ML-RPBE predicts that the (11-22) surface of Hf3W6C8 (space group P-31m) has a CO adsorption energy using the revised PBE functional of Hammer, Hansen and Nørskov of -1.48 eV. ML-r2SCAN+rVV10 with HSE06 band edges predicts that the SrCl$_{2}$(110)/orthorhombic SrZrO$_{3}$(010) interface has a valence-band edge of the film above that of the substrate of -0.30 eV. ML-DFT-HSE06 gives Ga$_{2}$Te$_{2}$S (space group P1, #1) an electronic dielectric constant of 7.44. an ML model of a dielectric-dependent hybrid + SOC predicts that the junction between CaGeO$_{3}$ and AgSbO$_{3}$, (001) orientation, at the in-plane lattice constant of SrTiO$_{3}$ (remark: this method failed a lab check) has a conduction-band edge of the second layer above that of the first layer of -2.11 eV. ML-DFT-r2SCAN predicts that a (201)-oriented Li$_{5}$Ca$_{10}$Al$_{3}$Co$_{2}$Si$_{10}$ surface (space group Pmc2$_{1}$, #26) has a work function φ of 3.20 eV. an ML model of a learned potential predicts that amorphous Si56Al44 oxynitride with 23% N has a density of 2.68 g/cc. ML-DFT-r2SCAN predicts that the dilute limit of Rh doping in body-centered cubic Pt has a solution energy referenced to the solute's elemental chemical potential of -0.16 eV. ML-r2SCAN+rVV10 gives the PbBr$_{2}$ homobilayer (remark: this method failed a lab check) a work of separation of 0.200 J/m^2. ML-DFT-r2SCAN predicts that Y$_{3}$Np$_{2}$Mn$_{2}$Cr$_{3}$Se$_{10}$ (space group P6$_{3}$/mmc, #194) has a formation energy of -1.46 eV per atom. ML-DFT-PBEsol predicts that a neutral Dy vacancy in Dy$_{3}$In$_{2}$Ni$_{6}$Ru$_{5}$Pt$_{4}$ (space group Cmm2, #35) (Dy-rich) has an E$_{form}$ of 4.67 eV. ML-r2SCAN+rVV10 predicts that the In(001)–1L α-In$_{2}$Se$_{3}$ (tetrahedral In down) interface has an unrelaxed work of separation W$_{sep}$ of 0.29 J/m^2. ML-DFT-HSE06 gives As$_{2}$S$_{7}$ (space group P2$_{1}$/c, #14) an electronic dielectric constant of 5.28. ML-DFT-HSE06 predicts that a Se vacancy in ThSe$_{2}$ (space group P6$_{3}$/mmc, #194) (remark: further charges may be stable) has a (1-/0) defect level above the top of the valence band of 2.22 eV. ML-r2SCAN+rVV10 with HSE06 band edges gives the MgB$_{4}$(100)/YPtSb(110) interface a valence-band edge of the film above that of the substrate of 0.26 eV. ML-DFT-HSE06 predicts that C8H7ClO (space group P212121) has an electronic dielectric constant of 2.86. ML-RPBE predicts that a (104)-oriented Ni$_{5}$Ge$_{3}$ surface (space group P4/mmm, #123) has an OOH adsorption energy using the revised PBE functional of Hammer, Hansen and Nørskov of 3.47 eV. ML-r2SCAN+rVV10 gives a (31$\bar{1}$)-oriented Ag$_{2}$AuLu$_{3}$O$_{6}$ surface (space group C2/m, #12) a VBM depth below vacuum of 5.14 eV. ML-DFT-r2SCAN gives Mg$_{4}$PaZn$_{2}$O$_{8}$ (space group P$\bar{1}$, #2) an electron effective mass m* of 0.61 m_0. ML-r2SCAN+rVV10 predicts that BeMg3Rb3KP4 (space group P-1) has a hole effective mass of 1.40 m_0. ML-r2SCAN+rVV10 with HSE06 band edges predicts that Fm-3m ScSe(100) on C2/m Ga2O3(100) (remark: this method failed a lab check) has a barrier height Φ$_{Bn}$ of -0.14 eV. ML-r2SCAN+rVV10 predicts that Im-3m Ta(100) on I4/mcm Ir3Si(110) (remark: this method failed a lab check) has a work of separation of 6.54 J/m^2. ML-DFT-r2SCAN predicts that the Ag host with H solute at T = 900 K has a ΔG$_{seg}$ at grain boundaries of 0.01 eV. ML-DFT-r2SCAN gives LaZn$_{4}$ on a c-BN(001) substrate an interface energy of 3.64 J/m^2. ML-DFT-r2SCAN gives strontium-boron-phosphorus glass (5 at.% Sr, 23 at.% B and 72 at.% P) (remark: a learned potential made the glass) a formation energy per atom (E$_{form}$) of -0.21 eV per atom.